Estimates, from a fitted model

For each compound: ML-estimated bulk modulus K [gigapascals]; ML-estimated formation energy [eV/atom]; ML-estimated fusion temperature [K]
NdGdO3 (R-3c) 140 -3.77 2445
Ce9Ga4 38 -0.45 1112
BaGa2As2O7 49 -2.12 1279
CsF5S 9 -2.13 371
Eu(ClO3)3 27 -0.69 513
S(ClO)2 8 -0.84 233
Bi1.84Sb0.16S3 36 -0.31 1001
BaMgSi2O6 (R-3c) 80 -3.31 1672
LaAl2.33Ni2.67 100 -0.56 1436
Ge2La5Si2 60 -0.81 1600
NiPdS3 (R-3) 90 -0.39 1035
Mg0.95Zn0.05WO4 150 -2.60 1640
V0.776Rh0.194Sb2 100 -0.21 1237
Cs2Ga2P2S7 17 -0.92 930
Ir0.82Co0.18O2 280 -0.90 1681
LaGa5 73 -0.43 1050
Ti0.9F0.1 110 -0.53 1651
Cs3Nd3Sb3As 26 -1.00 1411
GeV 150 -0.34 1613
Ca3Ce3HfO11 130 -3.62 2186
AuGe2 90 0.01 756
CaN7Si4Tb 180 -1.49 2234
Cl2K2N4O8S 15 -0.67 459
Nb3S4 100 -1.23 1737
AlNaO13P2Si3 64 -2.93 1307
Cu4O6Pd 130 -0.69 1259
Zr2N 160 -1.41 2592
B12.48C0.52N2 220 -0.36 2247
CeNd2Ga2 52 -0.58 1323
Be2C2HgK2O8 42 -2.00 973
AsN 50 0.16 882
N2Rh 310 0.20 1531